Properties predicted by machine learning for real and hypothetical materials (not calculations).

Cs$_{2}$RbRhF$_{6}$ (space group Fm$\bar{3}$m) by ML-r²SCAN -> m$_{h}$* 35 mₑ
Ag$_{16}$Be$_{7}$MnGe$_{8}$S$_{32}$ (space group I$\bar{4}$) by ML-r²SCAN -> m$_{h}$* 3.0 mₑ
C$_{20}$H$_{16}$Cl$_{2}$O$_{4}$Cr$_{2}$ (space group P$\bar{1}$) by ML-r2SCAN+rVV10 -> m$_{h}$* 27 mₑ
C20H26Au4Ba2N8P4 (space group P-1) by ML-r2SCAN+rVV10 -> m$_{h}$* 2.1 mₑ
CuCoO(PO$_{4}$) (space group Pnma) by ML-r2SCAN+U -> m$_{h}$* 5 mₑ
CaP2O6 (space group P-1) by ML-r²SCAN -> m$_{h}$* 6 mₑ
Cs2Rb6Sr2Br3F9 (space group P21/c) by ML-r2SCAN+rVV10 -> m$_{h}$* 9 mₑ
C$_{10}$H$_{16}$ClN$_{2}$S$_{4}$Sb (space group I$\bar{4}$m2) by ML-r2SCAN+rVV10 -> m$_{h}$* 7 mₑ
Ba$_{4}$Sr$_{12}$SO$_{15}$ (space group R$\bar{3}$m) by ML-r²SCAN -> m$_{h}$* 1.6 mₑ
Li$_{2}$NpI$_{4}$Br$_{2}$ (space group C2/m) by ML-r2SCAN+rVV10 -> m$_{h}$* 1.8 mₑ
Ba2NbVO6 (space group I4/mmm) by ML-r2SCAN+U -> m$_{h}$* 6 mₑ
NiH$_{43}$C$_{21}$NO$_{13}$ (space group Pm) by ML-r2SCAN+rVV10 -> m$_{h}$* 9 mₑ
KSrMnTaO$_{6}$ (space group F$\bar{4}$3m) by ML-r2SCAN+rVV10, averaged at 300 K -> avg. m$_{h}$* 1.7 mₑ
CsRbTiTe3 (space group C2/m) by ML-r2SCAN+rVV10 -> m$_{h}$* 1.7 mₑ
C$_{12}$H$_{11}$N$_{3}$O$_{2}$ (space group P$\bar{1}$) by ML-r2SCAN+rVV10 -> m$_{h}$* 8 mₑ
HfAlGaBr3Cl3 (space group Cc) by ML-r2SCAN+rVV10 -> m$_{h}$* 2.4 mₑ
Ni$_{16}$H$_{22}$N$_{2}$O$_{20}$P$_{4}$Cd$_{3}$ (space group P$\bar{1}$) by ML-r2SCAN+rVV10 -> m$_{h}$* 11 mₑ
Zn$_{2}$GeOsO$_{6}$ (space group C2/c) by ML-r²SCAN -> m$_{h}$* 4 mₑ
Ga5As3S3 (space group Cm) by ML-r²SCAN -> m$_{h}$* 0.5 mₑ
NaInGeSe$_{4}$ (space group P2$_{1}$/c) by ML-r2SCAN+rVV10 -> m$_{h}$* 1.2 mₑ
Ag$_{2}$Cr$_{2}$O$_{7}$ (silver(I) dichromate) (space group P2$_{1}$/c) by ML-r²SCAN -> m$_{h}$* 3 mₑ
LaSc$_{3}$(BO$_{3}$)$_{4}$ (lanthanum scandium borate) (space group R32) by ML-r²SCAN -> m$_{h}$* 3.0 mₑ
K2CaSiTe4 (space group I-42m) by ML-r2SCAN+rVV10 -> m$_{h}$* 0.9 mₑ
C7H5CaNO5 (space group P21/c, No. 14) by ML-r2SCAN+rVV10 -> m$_{h}$* 9 mₑ
KNa$_{2}$Cu$_{3}$As$_{2}$ (space group R$\bar{3}$m) by ML-r²SCAN -> m$_{h}$* 0.5 mₑ
ZnSiO$_{2}$(OH)$_{2}$ (space group C2) by ML-r²SCAN -> m$_{h}$* 5 mₑ
Fr$_{5}$AgSb$_{2}$ (space group R$\bar{3}$m) by ML-r2SCAN+rVV10 -> m$_{h}$* 1.0 mₑ
CdBi$_{2}$Ta$_{2}$O$_{9}$ (space group Cmc2$_{1}$) by ML-r²SCAN -> m$_{h}$* 4 mₑ
Rb$_{2}$BaSe$_{2}$ (space group R$\bar{3}$m) by ML-r2SCAN+rVV10 -> m$_{h}$* 2.1 mₑ
Sr$_{5}$In$_{2}$Se$_{6}$ (space group R$\bar{3}$m) by ML-r²SCAN -> m$_{h}$* 0.6 mₑ
Ni$_{5}$Zr$_{2}$Ti$_{3}$O$_{15}$ (space group C2/c) by ML-r²SCAN -> m$_{h}$* 5 mₑ
Fe$_{4}$SiAg$_{4}$Mo$_{3}$O$_{18}$ (space group P$\bar{1}$) by ML-r2SCAN+U -> m$_{h}$* 16 mₑ